## CsNp2O6 in No. 74
ML-r²SCAN+U shifted to the HSE06 gap results
absorption threshold for vertical transitions at α = 1 μm⁻¹: 2.88 eV

## Nd12Y4Sn3GeS28 in No. 2
ML-r2SCAN results
lattice vibrational free energy at 100 K: 27.9 meV atom⁻¹